Estimates, from a fitted model

# ML-estimated atomic volume [Å³]
SmRhSn, 21.4
HfBr4, 32.7
MnBi10Br2, 32.1
Sr2P2H10CCl1.85Br0.15O11, 11.41
KNdP2H2CO7, 12.90
YBi0.95As0.05, 30.5
Y3Ni4Sn4, 19.63
YInRh, 21.0